| compound | space group | case | functional | remark | result |
|---|---|---|---|---|---|
| tetragonal SrWO4 | I41/a | neutral vacancy on the tungsten sublattice (VW), tungsten-rich environment | ML-r2SCAN | - | formation energy E_f 13.39 eV |
| melt-quenched amorphous Ti–Te–Se (43 at.% Ti, 35 at.% Te and 22 at.% Se) | - | - | ML-r²SCAN with HSE06's shift | a learned potential made the glass; this method failed a lab check | estimated E_Tauc 1.63 eV |
| monoclinic TlPrP2Se6 | P21/c | - | ML-r²SCAN+rVV10 | - | m_h 1.44 m_0 |
| amorphous Ga0.6Zr0.4O1.46N0.16 on GaN | - | - | ML-r²SCAN with hybrid band edges | a learned potential made the glass; this method failed a lab check | CBO (Ga0.6Zr0.4O1.46N0.16 − GaN) 1.07 eV |